Estimated by a model fitted to DFT

## TiSb₂ (110)/trigonal SiO₂ (101̄0) interface
estimated r2SCAN+rVV10 results
remark: this method failed a lab check: work of separation
work of separation: 2.23 J m-2

## Gd₃BiO₃ (001)/RbLaSe₂ (0001) interface
estimated r2SCAN+rVV10 results
work of separation: 0.52 J m-2

## Os (0001)/rock salt-structured ZrC (110) interface
estimated r2SCAN+rVV10 results
remark: this method has passed no lab check, and failed one on pairs that react
work of separation: 4.8 J m-2

## P63mc MoN(11-20) on Pm-3m Pd3Sn(111)
estimated r2SCAN+rVV10 results
work of separation: 2.72 J m-2

## hexagonal ZnS (0001)B/CaF₂ (111) interface
estimated r2SCAN+rVV10 results
work of separation: 0.43 J m-2

## P4/mmm Ba2Nb5O9(001) on Fm-3m LiF(100)
estimated r2SCAN+rVV10 results
remark: this method failed a lab check: work of separation
work of separation: 1 J m-2

## LuS (100)/ZrSi₂ (010) interface
estimated r2SCAN+rVV10 results
work of separation: 3.43 J m-2

## TaB₂ (101̄1)/BeO₂H₂ (001) interface
estimated r2SCAN+rVV10 results
remark: this method failed a lab check: work of separation
work of separation: 0.78 J m-2